Neural-network predictions for possibly hypothetical materials (not calculations)

hexagonal Hf2S(0001)/cubic AlAs(110) interface; ML-r2SCAN+rVV10 (remark: this method failed a lab check); work of separation 2.71 J/m²